Estimated by a model fitted to DFT

Task: estimate the ML-predicted HSE06 result for K on In's site next to a vacancy of P in zinc-blende InP (space group F-43m).
Answer: E_b (isolated defects minus complex) for K_In[-2] + V_P[+1] -> (K_In-V_P)[-1] 1.69 eV

Q: What does ML-HSE06 give for Pd on Si's site next to Pt on Si's site in diamond cubic Si (space group Fd-3m)?
A: The E_b (isolated defects minus complex) for Pd_Si[+1] + Pt_Si[+1] -> (Pd_Si-Pt_Si)[+2] is 0.8 eV.